Estimated by a model fitted to DFT

We ran ML-predicted HSE06 hybrid DFT on N on O's site next to interstitial Na in monoclinic HfO2 (P21/c) and found that its pairing energy (neutral defects, isolated defects minus complex) is 4.3 eV.
When Al on In's site next to Al on In's site in zinc-blende InP (F-43m) is calculated with ML-HSE06 hybrid DFT, the pairing energy (neutral defects, isolated defects minus complex) is -0.1 eV.
We ran ML-estimated HSE06 hybrid DFT on the In-vacancy pair (In_La–V_O) in hexagonal La2O3 (P-3m1, trigonal) and found that its pairing energy ((In_La–V_O)²⁺ formed from In_La⁰ + V_O²⁺, isolated defects minus complex) is 0.5 eV.
We ran ML-estimated HSE06 hybrid DFT on a vacancy of Ga next to interstitial K in wurtzite GaN (P63mc) and found that its pairing energy (neutral defects, isolated defects minus complex) is 3.73 eV.
When interstitial H next to interstitial Ni in diamond cubic Si (Fd-3m) is calculated with ML-HSE06 hybrid DFT, the pairing energy (Fermi energy at the valence band edge, isolated defects minus complex) is 0.26 eV.
When the Nb-Co pair (Nb_Ti–Co_i) in antiferrodistortive TiSrO3 is calculated with ML-HSE06 hybrid DFT, the pairing energy (neutral defects, isolated defects minus complex) is -0.04 eV.
We ran estimated HSE06 hybrid DFT on the Sr-F pair (Sr_Si–F_i) in quartz (SiO2) (P3221, trigonal) and found that its pairing energy (Fermi energy at mid-gap, isolated defects minus complex) is -0.12 eV.
When substitutional vanadium on the Si site complexed with a vacancy on the Si sublattice in zinc-blende SiGe (F-43m, cubic) (alloy with ordered site occupancy) is calculated with ML-predicted HSE06 hybrid DFT, the pairing energy ((vanadium_Si–V_Si)⁰ formed from vanadium_Si⁰ + V_Si⁰, isolated defects minus complex) is 0.53 eV.
We ran ML-HSE06 hybrid DFT on the Zr-H pair (Zr_Si–H_i) in zircon-type HfSiO4 and found that its pairing energy ((Zr_Si–H_i)⁺ formed from Zr_Si⁰ + H_i⁺, isolated defects minus complex) is 0.23 eV.
We ran estimated HSE06 hybrid DFT on the O-Ni pair (O_Si–Ni_i) in 4H-SiC and found that its pairing energy ((O_Si–Ni_i)²⁻ formed from O_Si⁻ + Ni_i⁻, isolated defects minus complex) is 2.39 eV.
When Fe on Hf's site next to La on Zr's site in HfZrO4 (Pc) (an ordered alloy) is calculated with ML-predicted HSE06 hybrid DFT, the pairing energy (neutral defects, isolated defects minus complex) is 0.68 eV.
We ran estimated HSE06 hybrid DFT on the Lu-P pair (Lu_In–P_O) in bixbyite In2O3 and found that its pairing energy ((Lu_In–P_O)⁻ formed from Lu_In⁰ + P_O⁻, isolated defects minus complex) is -0.41 eV.